Values estimated by a neural network for possibly hypothetical materials

formula & space group & theory & refractive index \\
\hline
WCaNF$_5$ & Cm, monoclinic & ML-HSE06, of the electrons alone, at long wavelengths & 1.520 \\